## cubic Ca2FN (space group Fd-3m, #227)
ML-r2SCAN results
predicted energy band gap: 2.18 eV

## hexagonal LaRh2Zn3 (space group P6/mmm, #191)
ML-r2SCAN results
predicted energy band gap: 0.00 eV

## Cs2NaYbCl6 (space group Fm-3m)
ML-r²SCAN+rVV10 results
predicted energy band gap: 0.57 eV

## orthorhombic BiF7Mn (space group Cccm, #66)
ML-r²SCAN+U+rVV10 results
predicted energy band gap: 1.88 eV